Machine-learned estimates follow: all values approximate what the named method would give, and none is a calculation or measurement. Some random noise has been added.

The estimated HSE06 result for the defect-pair binding energy of a defect pair in SiGe with an extra Ru atom between lattice sites next to a single Ru interstitial (remark: all defects neutral) is 1.0 eV.
For reference, the estimated HSE06 incremental interstitial binding energy for interstitial Cu added to a monovacancy with four S substituted in its first shell in Ge (remark: all defects neutral) is 1.4 eV.
The entry for an interstitial Na atom held at a complex of one vacancy and four Sn on adjoining lattice sites in Ge (Fd-3m) records the estimated HSE06 interstitial binding energy (relative to the existing neutral cluster and a distant neutral interstitial, positive if bound) as about 0.8 eV.
The total neutral-cluster binding energy obtained with estimated HSE06 for a monovacancy with three C and one Te substituted in its first shell in Si is 4.71 eV.
Based on estimated HSE06, the complex binding energy (sum of the two neutral formation energies minus that of the neutral pair) for Bi on a host lattice site directly beside Ca at a site normally held by Si in silicon is estimated at 1.8 eV.
The table lists the estimated HSE06 total binding energy (fully separated minus clustered, neutral charge states throughout) for the InGa3V cluster in Si as 5.7 eV.
The estimated HSE06 data give the neutral-pair binding energy (positive when the pair is more stable than its separate neutral parts) for the 1NN complex of Ag at a site normally held by Si with Na on the Ge sublattice in SiGe, ordered as zinc blende (the real alloy is random) as 2.04 eV.
Note on the complex formed when the N_i defect joins the dopant-decorated vacancy Mg2V in Si: capture energy (drop in energy on adding one neutral interstitial to the neutral cluster) with estimated HSE06 is 4.18 eV.
Based on estimated HSE06, the binding energy (energy released when two neutral defects form a neutral pair) for the 1NN complex of a single Zr atom replacing Ge with one Cr atom in an interstitial position in SiGe (F-43m) is estimated at 1.4 eV.
The estimated HSE06 data give the trapping energy (energy released when the neutral cluster binds one more neutral interstitial) for interstitial Na bound to the Al3V cluster in germanium as 1.3 eV.
Our estimated HSE06 estimate of the incremental binding energy (separate cluster and interstitial minus the combined complex, all neutral) for a single Au interstitial held at the Sb4V complex in Si (Fd-3m) is 2.8 eV.
The estimated HSE06 result for the total vacancy-dopant binding energy of the Sn3GaV cluster in silicon (remark: all defects neutral) is about 3.7 eV.
The entry for the first-neighbour pair formed by Au at a site normally held by Ge and one B atom in place of a host Ge atom in SiGe (F-43m) records the estimated HSE06 pair binding energy (neutral charge states, negative if unbound) as 0.7 eV.
Note on the 1NN complex of a single As atom replacing Ge with one Nb atom in an interstitial position in SiGe (F-43m) (remark: all defects neutral): binding energy with estimated HSE06 is 0.55 eV.
For a system consisting of Si (Fd-3m) containing W at an interstitial site and a substitutional S atom as nearest neighbours, the estimated HSE06 binding energy (separated minus paired, all defects neutral) is about 0.6 eV.
